# Estimates from a network trained on simulations (not first-principles results)

When cubic Pd<sub>6</sub>ZrZn (Fm-3m, no. 225) is calculated with ML-DFT-r2SCAN, the bulk modulus B is 175 GPa.
When AlFe5Si4Ni2Ge8 (P422) is calculated with ML-DFT-r2SCAN, the bulk modulus B is 150 GPa.
When triclinic Li<sub>2</sub>Te<sub>2</sub>O<sub>5</sub> (P1, no. 1) is calculated with ML-DFT-r2SCAN, the bulk modulus B is 30 GPa.
When tetragonal WPd<sub>3</sub> (I4/mmm, no. 139) is calculated with ML-DFT (LDA), the bulk modulus B is 278 GPa.